Surrogate-model predictions for possibly hypothetical materials:

[ML-r²SCAN+rVV10] amorphous SiO2–K2O–WO3–MgO (58.7 mol% SiO2, 25 mol% K2O, 10 mol% WO3, 6.2 mol% MgO) (remark: a learned potential made the glass): formation energy per atom (E_form) = -2.7 eV atom⁻¹
[ML-r²SCAN with hybrid band edges] a-Sn0.6Hf0.4O2–monolayer WSe2 interface (remark: a learned potential made the glass; this method failed a lab check): CBO (Sn0.6Hf0.4O2 relative to WSe2) = -0.9 eV